Surrogate-model predictions for possibly hypothetical materials (not first-principles results).

Q: What does ML-r2SCAN meta-GGA give for orthorhombic CaAl2O4 (Pnma)?
A: The E(VB) − E(VB−1) is 0.004 eV.

Task: estimate the ML-r2SCAN+rVV10 result for tetragonal Si4H6BrN3Cd (I-42d).
Answer: E(VB) − E(VB−1) 0.177 eV

Q: What does ML-r2SCAN meta-GGA give for orthorhombic Al15Tl4In5S32 (I222)?
A: The E(VB) − E(VB−1) is 0.001 eV.

Task: estimate the ML-r2SCAN meta-GGA result for triclinic SrPtWO6 (P-1).
Answer: E(VB) − E(VB−1) 0.253 eV

Q: What does ML-r2SCAN meta-GGA give for tetragonal LiBa2C3H (P4/mbm)?
A: The E(VB) − E(VB−1) is 0.098 eV.

Task: estimate the ML-r2SCAN meta-GGA result for tetragonal TlSbClF3 (I-42m).
Answer: E(VB) − E(VB−1) 0.438 eV

Q: What does ML-r2SCAN+rVV10 give for Cs2BaI4 (I-42d)?
A: The E(VB) − E(VB−1) is 0.000 eV.

Task: estimate the ML-r2SCAN meta-GGA result for trigonal FrMgCoH6 (P312).
Answer: E(VB) − E(VB−1) 0.001 eV

Task: estimate the ML-r2SCAN meta-GGA result for orthorhombic Nd6N3S4Cl (Pnma).
Answer: E(VB) − E(VB−1) 0.000 eV

Task: estimate the ML-r2SCAN+rVV10 result for triclinic Ba2BiSe4 (P-1).
Answer: E(VB) − E(VB−1) 0.045 eV

Q: What does ML-r2SCAN meta-GGA give for orthorhombic Cs3RbAg4S4 (Pnma)?
A: The E(VB) − E(VB−1) is 0.002 eV.

Task: estimate the ML-r2SCAN+rVV10 result for Sn4SiSe6 (Cc).
Answer: E(VB) − E(VB−1) 0.039 eV

Q: What does ML-r2SCAN meta-GGA give for tetragonal Ba5Tm8Zn4O21 (I4/m)?
A: The E(VB) − E(VB−1) is 0.021 eV.

Q: What does ML-r2SCAN+rVV10 give for orthorhombic GaBr2 (Pnna)?
A: The E(VB) − E(VB−1) is 0.001 eV.

Q: What does ML-r2SCAN+rVV10 give for monoclinic Be9H14S5 (P2_1)?
A: The E(VB) − E(VB−1) is 0.004 eV.

Task: estimate the ML-r2SCAN meta-GGA result for PbMg2F6 (P-31m).
Answer: E(VB) − E(VB−1) 1.490 eV

Q: What does ML-r2SCAN+rVV10 give for trigonal Bi3N3O5F18 (P-3m1)?
A: The E(VB) − E(VB−1) is 0.002 eV.

Q: What does ML-r2SCAN+rVV10 give for triclinic C14H12P6S2 (P-1)?
A: The E(VB) − E(VB−1) is 0.126 eV.

Task: estimate the ML-r2SCAN+rVV10 result for monoclinic CsAgZnCl4 (P2_1/m).
Answer: E(VB) − E(VB−1) 0.008 eV

Q: What does ML-r2SCAN+rVV10 give for C8H11Ta3O4Ga (P-1)?
A: The E(VB) − E(VB−1) is 0.273 eV.

Q: What does ML-r2SCAN+rVV10 give for Ca4CeTh3P8 (P2/c)?
A: The E(VB) − E(VB−1) is 0.000 eV.

Task: estimate the ML-r2SCAN+rVV10 result for trigonal Y2Sc4Te9 (P-3c1).
Answer: E(VB) − E(VB−1) 0.020 eV

Q: What does ML-r2SCAN+rVV10 give for monoclinic C13H11BrO2 (P2_1)?
A: The E(VB) − E(VB−1) is 0.001 eV.

Task: estimate the ML-r2SCAN meta-GGA result for Fr2HfH6 (Ama2).
Answer: E(VB) − E(VB−1) 0.139 eV

Q: What does ML-r2SCAN+rVV10 give for cubic Cs2AgBiBr6 (Fm-3m)?
A: The E(VB) − E(VB−1) is 0.573 eV.

Q: What does ML-r2SCAN+rVV10 give for monoclinic Ca2TaTe3 (C2/m)?
A: The E(VB) − E(VB−1) is 0.131 eV.

Task: estimate the ML-r2SCAN meta-GGA result for rhombohedral Zn2AuInO4 (R3m).
Answer: E(VB) − E(VB−1) 0.086 eV

Q: What does ML-r2SCAN meta-GGA give for tetragonal MgCe2O(OH)6 (P4_2/n)?
A: The E(VB) − E(VB−1) is 0.001 eV.

Q: What does ML-r2SCAN+rVV10 give for monoclinic C6H4B2N2SeCl6 (C2/c)?
A: The E(VB) − E(VB−1) is 0.004 eV.

Q: What does ML-r2SCAN+rVV10 give for triclinic C21H17BrFN3O2 (P1)?
A: The E(VB) − E(VB−1) is 0.069 eV.

Q: What does ML-r2SCAN+rVV10 give for triclinic C9H13Sb5O3 (P-1)?
A: The E(VB) − E(VB−1) is 0.122 eV.

Task: estimate the ML-r2SCAN+rVV10 result for monoclinic RbGeTe3 (Cc).
Answer: E(VB) − E(VB−1) 0.016 eV